non-crystalline Ti–Se (51 at.% Ti and 49 at.% Se) by ML-r2SCAN+rVV10 (remark: a learned potential made the glass) → formation energy -1.02 eV per atom